Output of a DFT surrogate

We ran ML-DFT-r2SCAN on HfW23S48 in No. 21 and found that its energy of formation is -0.88 eV per atom.